Rough figures, taken from calculations and perturbed at random

* monoclinic hafnium oxide [P2₁/c], Lu–F complex (Lu(Hf)–F(O)): approximate hybrid DFT (HSE06) Eb (F(O)⁰ + Lu(Hf)⁻¹ -> (F(O)–Lu(Hf))⁻¹, positive if bound) 0.27 eV
* wurtzite GaN [P63mc], As on N's site next to Ca on Ga's site: approximate hybrid DFT (HSE06) (remark: As_N–Ca_Ga can rearrange into a lower defect) Eb (As(N)⁺¹ + Ca(Ga)⁺¹ -> (As(N)–Ca(Ga))⁺², positive if bound) 1.3 eV